Recall that the ML-estimated coefficient of linear thermal expansion of Ca3MoN4 is 14.5 10⁻⁶/K.
Recall that the ML-estimated coefficient of linear thermal expansion of Y3Si2 is 3.7 10⁻⁶/K.
Recall that the ML-estimated coefficient of linear thermal expansion of Co0.95Fe0.05 is 8.8 10⁻⁶/K.
Recall that the ML-estimated coefficient of linear thermal expansion of Zn3W5Se4S12 is 9.6 10⁻⁶/K.